compound; symmetry; system; functional; remark; result
RbZnBr₃; Cmc2₁; -; ML-r2SCAN+rVV10; -; electron effective mass 0.37 m_e
Cu₃Mg₄Au₄; Immm; -; ML-r²SCAN; -; bulk modulus 101 GPa
Sr7Ru8O24; P4/mmm; neutral O vacancy, O-rich; ML-r²SCAN; -; formation energy 2.98 eV
ScNb3; P63/mmc; (0001) surface; ML-r²SCAN; -; adsorption energy of N by r2SCAN -2.95 eV
NiGaF₅; P2₁2₁2₁; -; an ML model of an optimally tuned hybrid with spin-orbit coupling; -; estimated band gap 8.66 eV
Hf₃Ga₂Ag₂₆S₂₂; Amm2; -; ML-r2SCAN+rVV10; -; estimated band gap 0.94 eV
Ti₃Ni₄As₄; Pm; -; ML-r2SCAN+rVV10; -; formation energy -0.75 eV/atom
HgGe4; R-3m; -; ML-r²SCAN; -; formation energy 0.14 eV/atom
Pd (111) coating on TaB (111); -; -; ML-r2SCAN+rVV10; this method failed a lab check; work of separation 4.68 J/m²
amorphous P76Al24 oxynitride with 77% N; -; -; ML-r2SCAN+rVV10; a learned potential made the glass; Young's modulus 179 GPa
hydrogen in copper at 800 K; -; -; ML-r²SCAN; -; free energy of segregation to grain boundaries -0.20 eV
SrCa₂H₆; Pnma; -; ML-r²SCAN; without LO-TO splitting; highest zone-center phonon 1218 cm-1
LiNbO3; Pnna; -; ML-HSE06, on the structure from r2SCAN; -; electronic permittivity in HSE06 4.23
MgCd₂Te₃; P2/c; -; ML-r2SCAN+rVV10; -; mean lattice thermal conductivity with one isotope of each element at 300 K by the Boltzmann equation in r2SCAN 1.81 W/(m K)
B₇BiO₁₂; Pa-3; -; ML-r2SCAN+rVV10; -; bulk modulus 21.1 GPa
Na₂CdTiO₄; I-4; -; ML-r²SCAN; -; electronic permittivity by r2SCAN 3.12
SnSe; P-3m1; -; ML-HSE06+D3; -; estimated band gap 0.05 eV
K3Bi2(PO4)3; C2/c; -; ML-r²SCAN; -; electron effective mass 1.89 m_e
KTe2O6; C2/m; -; ML-r²SCAN; -; electron effective mass 1.08 m_e
La₉YMg₂; P4/mmm; -; ML-r²SCAN; -; bulk modulus 27.1 GPa
Cu₄BiP₁₀(10-14) slab; R3m; -; ML-r2SCAN+rVV10; -; surface energy 0.84 J/m2
Ga (010) coating on BeO (10−10); -; -; ML-r2SCAN+rVV10 with HSE06 band edges; -; electron barrier 5.27 eV
Al2Si2O7; C2/c; -; ML-r2SCAN, quasi-harmonic to first order; -; mean linear thermal expansion at 300 K by r2SCAN 2.0 10⁻⁶/K
Si₂₄.₆Ti₇.₇La₆.₁O₃₇.₆N₂₄ glass; -; -; ML-r²SCAN; a learned potential made the glass; formation energy -2.31 eV/atom
InSb (110)/LaZn₅ (11-21) interface; -; -; ML-r2SCAN+rVV10; this method failed a lab check; work of separation 1.34 J/m²
Cd₃SO₆; R-3; -; ML-r²SCAN; -; mean lattice thermal conductivity with one isotope of each element at 300 K by the Boltzmann equation in r2SCAN 3.21 W/(m K)
Mg₃Ru in contact with amorphous SiO₂; -; -; ML-r²SCAN; a learned potential made the glass; unrelaxed work of separation 1.18 J/m²
oxygen in titanium at 450 K; -; -; ML-r²SCAN; -; free energy of segregation to grain boundaries -0.12 eV
Mn; Fm-3m; Se as a dilute alloying solute; ML-r²SCAN; -; heat of solution from its element 0.09 eV
Ti₂AlC on top of CdSe (10-10); -; -; ML-r²SCAN; -; interface energy -0.78 J/m²
interface of InₓGa₁₋ₓSb (x = 0.25) with In₀.₈₇₅Al₀.₁₂₅As₀.₈₁₂₅P₀.₁₈₇₅, (001) orientation, at the in-plane lattice constant of GaSb; -; -; ML-HSE06 + SOC; this method failed a lab check; electron barrier from the first layer into the second -0.55 eV
In₂UBr₆; P2₁/c; -; ML-HSE; -; estimated band gap 2.74 eV